Machine-learning estimates, not calculations

compound	symmetry	case	method	result
4H-SiC	-	Si_C substitutional defect and Ga at a site normally held by C side by side	ML-estimated HSE06	binding energy (positive if they attract) (Ga_C(0) + Si_C(0) → Ga_C–Si_C(0)) 0.36 eV
HfZrO4	Pc	Se on O's site next to Ti on Hf's site, an ordered alloy	surrogate HSE06	reaction energy gain for Se_O(+6) + Ti_Hf(0) → Se_O–Ti_Hf(+6) 1.44 eV
C	Fd-3m	nearest-neighbor pair of an extra, interstitial Ni atom and substitutional N on the C sublattice	ML-HSE06	binding energy of the pair in charge state 0 2.05 eV
anatase TiO2	-	nearest-neighbor pair of interstitial cobalt and a Mg_Ti substitution	ML-predicted HSE06	binding energy associated with Mg_Ti(-2) + Co_i(+3) → Mg_Ti–Co_i(+1) 1 eV